Machine-learning estimates, not calculations

formula  symmetry  case  method  binding energy (energy released on pairing) for neutral pair from neutral constituents [eV]
beta-Si3N4  P63/m  Mg on Si's site next to Zr on Si's site  estimated HSE06  0.55